Estimated by a model fitted to DFT

Within surrogate r2SCAN, interstitial Sc atoms in charge state +1 in Y2O3 (Ia-3) (bixbyite) is found to have a migration barrier of 1.71 eV.
Within ML-r2SCAN, the 0 state of substitutional Se on the O sublattice diffusing with a O vacancy in MgO (Fm-3m) (rock-salt) is found to have a migration barrier of 4.81 eV.
The Zn-on-Ge substitution immediately neighbouring P on the Ge sublattice in zinc-blende SiGe (F-43m) (an ordered alloy) was studied in estimated HSE06, where its fixed-charge binding energy (q = -1) equals 0.65 eV.
A complex of In on the Al site and substitutional Zr on the Al sublattice in α-Al2O3 was studied in ML-estimated HSE06, where its binding energy of the neutral pair equals 0.21 eV.
Within ML-HSE06, a complex of calcium substituting for silicon and a silicon interstitial in α-quartz SiO2 is found to have a binding energy with pair and constituents neutral of 8.07 eV.
Within surrogate HSE06, the In_Hf-P_Hf pair in baddeleyite-type HfO2 is found to have a binding energy for E_F pinned at mid-gap of 0.52 eV.
Within ML-estimated HSE06, Nb on Ga's site next to interstitial Na in wurtzite GaN (P63mc) (remark: shallow levels aren't counted) is found to have a +3/+2 level relative to the VBM of 1.59 eV.
Within estimated r2SCAN, Li on the Si site paired with a Si vacancy with charge +1 in SiC (4H) is found to have a diffusion barrier of 4.22 eV.
Pt in interstitial configuration, q = 0 in orthorhombic YF3 was studied in ML-estimated r2SCAN, where its activation energy for migration equals 1.17 eV.
Within ML-HSE06, As on Ge's site next to interstitial N in germanium is found to have a defect-pair binding energy for As_Ge(+1) + N_i(0) → As_Ge–N_i(+1) of 0.23 eV.
Within ML-predicted HSE06, a complex of hafnium incorporated on the germanium sublattice and vanadium in an interstitial position in hexagonal germania (remark: shallow levels aren't counted) is found to have a (+1/0) thermodynamic transition level above the valence band edge of 4.55 eV.
The first-neighbour pair formed by a single C atom replacing Si and substitutional C on the Si site in β-Si3N4 was studied in estimated HSE06, where its binding energy (positive if they attract) (Fermi level at mid-gap) equals 0.48 eV.